Calculated results with some random noise added

compound & case & functional & remark & result \\
\hline
tetragonal ZrO2 & interstitial B (B_i) diffusion, charge state +3 & approximate r2SCAN & With this defect the whole of the smaller supercell can distort from the tetragonal structure, and fall in r2SCAN by 0.2 eV & migration energy barrier Em parallel to the (0 0 1) plane 1.39 eV \\
diamond-cubic C & interstitial Si (Si_i) diffusion, charge state 0, unpaired electrons: 2 & approximate r2SCAN & If the spin changes on the way, to 0 unpaired electrons, the barrier in r2SCAN could be as low as 4.75 eV; If the spin changes on the way, to 0 unpaired electrons, the barrier in HSE06 could be as low as 4.83 eV, or lower if opposite spins part & ΔEm for 3D migration 6.78 eV \\